Properties predicted by machine learning for possibly hypothetical materials.

When Hf$_3$Rh$_2$CuGeAl$_2$ [Amm2] is calculated with ML-r2SCAN meta-GGA, the reflectivity at 550 nm is 52.9 %.
We ran ML-r2SCAN meta-GGA on Te$_2$Pd$_4$Ga$_3$ [Cmce] and found that its σ$_{abs}$/V for a small spherical nanoparticle in water at λ = 400–700 nm is 16.6 μm²/μm³.
When the NdMnGeF(100) surface [P4/nmm] is calculated with ML-r2SCAN meta-GGA, the isotropic surface stress f (tensile positive) is -0.05 N/m.
When F10H12Br2O2 [P-1] is calculated with ML-r2SCAN with spin–orbit coupling, the magnitude of the valence-band spin splitting is 0.00 meV.
When Al$_2$PtGa$_2$ [C2/m] is calculated with ML-r2SCAN meta-GGA, the interband ε$_2$ at 0.75 eV is 43.3.
When Bi2MnSe4 [Fd-3m] is calculated with ML-r2SCAN with spin–orbit coupling, the coefficient α of the SOC-induced valence-band spin splitting is 0.0000 eV Å.
We ran ML-r2SCAN meta-GGA on MgCr [Pm$\bar{3}$m] and found that its T$_{MFA}$ is 1552 K.
When Dy$_2$Sb$_3$P$_3$S$_{12}$ [P1] is calculated with ML-r2SCAN+rVV10 shifted to the HSE06 gap (remark: 4f levels left out), the predicted excess of the optical onset over the energy gap is 0.174 eV.